Estimates for ideal, clean interfaces

| Formula | Theory | Remark | Work of separation W_sep [J/m^2] |
|---|---|---|---|
| calcium orthostannate (010) [Pbam] covered by scandium arsenide (100) [Fm-3m] | ML-r2SCAN+rVV10 | this method failed a lab check: work of separation | 1.37 |
| P63mc GaN(10-10) on I41/amd GdVO4(110) | ML-r2SCAN+rVV10 | - | 1.08 |
| boron phosphate (100) [I-4] covered by gold (100) [Fm-3m] | ML-r2SCAN+rVV10 | this method failed a lab check: work of separation | 0.3 |
| digallium pentatelluride (101) [I4/m] covered by AgScO2 (01-12) [R-3m] | ML-r2SCAN+rVV10 | - | 0.41 |
| Pnma Co2Si(001) on I4/mcm TiSb2(110) | ML-r2SCAN+rVV10 | - | 2.86 |
| tantalum arsenide (103) [I4_1md] covered by Cr3C (011) [Pnma] | ML-r2SCAN+rVV10 | - | 3.57 |
| KPrO2 (10-14) [R-3m] covered by iridium (110) [Fm-3m] | ML-r2SCAN+rVV10 | this method failed a lab check: work of separation | 1.47 |
| zirconium dodecaboride (110) [Fm-3m] covered by zirconium silicon selenide (001) [P4/nmm] | ML-r2SCAN+rVV10 | - | 1.09 |
| cesium hydride (100) [Fm-3m] covered by AuSn (10-10) [P6_3/mmc] | ML-r2SCAN+rVV10 | this method failed a lab check: work of separation | 0.66 |
| Zr5Al3C (10-10) [P6_3/mcm] covered by LiPd (10-10) [P-6m2] | ML-r2SCAN+rVV10 | - | 3.43 |
| calcium cyanamide (01-12) [R-3m] covered by ruthenium dioxide (100) [P4_2/mnm] | ML-r2SCAN+rVV10 | this method failed a lab check: work of separation | 0.87 |
| titanium diselenide (0001) [P-3m1] covered by iron platinum (001) [P4/mmm] | ML-r2SCAN+rVV10 | - | 1.61 |
| zinc sulfide (110) [F-43m] covered by gallium phosphide (100) [F-43m] | ML-r2SCAN+rVV10 | - | 0.69 |
| lanthanum oxide (0001) [P-3m1] covered by PbTi3O7 (001) [P2_1/m] | ML-r2SCAN+rVV10 | - | 1.94 |
| I4/mmm BaO2(110) on P21/m V2O5(001) | ML-r2SCAN+rVV10 | - | 0.56 |
| strontium pyroborate (001) [P2_1/c] covered by sodium iodide (110) [Fm-3m] | ML-r2SCAN+rVV10 | - | 0.46 |